A fitted model's guesses for real and hypothetical materials (not simulated directly):

ML-r2SCAN run on (SiO2)0.465(TiO2)0.372(La2O3)0.163 glass (remark: a learned potential made the glass) finished: energy of formation = -3.21 eV per atom